Crystal & Space group & Case & Method & Remark & Result \\
\hline
amorphous In82Al18 oxynitride with 5% N & - & - & ML-r2SCAN with HSE06's shift & a learned potential made the glass; this method failed a lab check & estimated E_Tauc 2.24 eV \\
UWSi(001) & Pnma & - & an ML model of the study of adsorption in HSE06 (starting from r2SCAN+rVV10's structures) & - & HSE06 adsorption energy of O -2.36 eV \\
TaRu2 & P63/mmc & - & ML-r2SCAN meta-GGA & - & modulus of rigidity (G) 91 GPa \\
Cd12In4BiSb3O24 & P-1 & (100) surface & ML-r2SCAN meta-GGA & - & ionization potential (IP) 4.83 eV \\
MnIn2F8 & C2/m & - & ML-r2SCAN+U & - & effective mass of a hole (m*_h) 9.4 m0 \\
glassy Si0.52Zr0.4B0.08O0.78N0.78 & - & - & ML-r2SCAN meta-GGA & a learned potential made the glass & zero-frequency dielectric constant 13.8 \\
Sr3GaSb3 & Pnma & - & ML-r2SCAN meta-GGA & without LO-TO splitting & highest-frequency Γ mode without LO–TO splitting 196 1/cm \\
Gd3Ge6Ir4Rh2 & C2/c & - & ML-r2SCAN meta-GGA & - & modulus of rigidity (G) 67 GPa \\